Machine-learning estimates, not calculations

Ti on Mo's site next to W on Mo's site in 2H-MoS2 [P63/mmc] was studied in surrogate HSE06, where its binding energy (positive if they attract) (Fermi level at the conduction band's bottom) equals -0.15 eV. Within ML-HSE06, a complex of an extra Be atom between lattice sites and P at a site normally held by Si at nearest-neighbour separation in 4H-SiC is found to have a binding energy (positive if they attract) (between neutral defects) of 0.29 eV. Within ML-predicted HSE06, the first-neighbour pair formed by the S_Te substitutional defect and one Mg atom in place of a host Zn atom in zinc-blende ZnTe is found to have an energy gain upon Mg_Zn(0) + S_Te(0) → Mg_Zn–S_Te(0) of 0.33 eV. The C_i-Na_i complex in C [Fd-3m] was studied in ML-predicted HSE06, where its binding energy (positive if they attract) (C_i(-1) + Na_i(+1) → C_i–Na_i(0)) equals 3.21 eV. The As_Hf-B_Hf complex in HfO2 [Pca21] was studied in ML-HSE06, where its complex binding energy, As_Hf(-1) + B_Hf(-1) → As_Hf–B_Hf(-2) equals 0.58 eV. Cl at an interstitial site immediately neighbouring substitutional Zn on the La site in rhombohedral LaAlO3 was studied in ML-estimated HSE06, where its binding energy (positive if they attract) (Zn_La(0) + Cl_i(+2) → Zn_La–Cl_i(+2)) equals 1.46 eV. The 1NN complex of substitutional Br on the Si site with one Ge atom in place of a host Si atom in c-Si was studied in surrogate HSE06, where its binding energy (positive if they attract) (Br_Si(0) + Ge_Si(0) → Br_Si–Ge_Si(0)) equals 0.15 eV. Within ML-predicted HSE06, interstitial F next to interstitial Na in α-quartz SiO2 [P3221] is found to have a pair binding energy for a Fermi level at mid-gap of 1.41 eV. A nearest-neighbor pair of a Cl_i interstitial and P substituting for Zr in ZrSiO4 [I41/amd] was studied in ML-HSE06, where its binding energy (positive if they attract) (P_Zr(-2) + Cl_i(-1) → P_Zr–Cl_i(-3)) equals 1.09 eV. Within ML-estimated HSE06, the La_Ga-Li_Ga pair in wurtzite GaN is found to have a fixed-charge binding energy for La_Ga(0) + Li_Ga(-2) → La_Ga–Li_Ga(-2) of 0.28 eV. The Ti_Hf-Co_i complex in zircon-type HfSiO4 was studied in ML-estimated HSE06, where its stabilization energy of the pair in Ti_Hf(0) + Co_i(+2) → Ti_Hf–Co_i(+2) equals 0.34 eV. The first-neighbour pair formed by the Nb-on-Zn substitution and S substituting for O in wurtzite ZnO was studied in ML-HSE06, where its fixed-charge binding energy for Nb_Zn(+2) + S_O(0) → Nb_Zn–S_O(+2) equals -0.03 eV.